Neural-network predictions for known or invented materials (not calculations)

ML-LDA run on rhombohedral WB6C6N6 (R-3, rhombohedral), neutral V_N center finished: change of the net moment by a vacancy = 0.337 μB
ML-r²SCAN run on tetragonal In3Ti2ZrCa9N13 (P4/mmm, tetragonal), neutral V_N center finished: change of the net moment by a vacancy = 0.108 μB
ML-r²SCAN run on rhombohedral LaCe6O12 (R-3, rhombohedral), neutral V_Ce center finished: change of the net moment by a vacancy = -2.741 μB
ML-GGA-PBEsol run on quadruple perovskite Ru4Cu3SrO12, neutral V_O center finished: change of the net moment by a vacancy = 0.004 μB
ML-r²SCAN run on tetragonal Al2ZnSiN4 (I-42m, tetragonal), neutral V_N center finished: change of the net moment by a vacancy = 0.975 μB
ML-r2SCAN+rVV10 run on monoclinic Bi4SbS7 (Cm, monoclinic), neutral V_Bi center finished: change of the net moment by a vacancy = 0.008 μB
ML-r²SCAN run on V3Al3N (Fd-3m), neutral N vacancy finished: change of the net moment by a vacancy = 0.002 μB
ML-r2SCAN+rVV10 run on ZnCdS2 (I-42d), neutral S vacancy finished: change of the net moment by a vacancy = 0.000 μB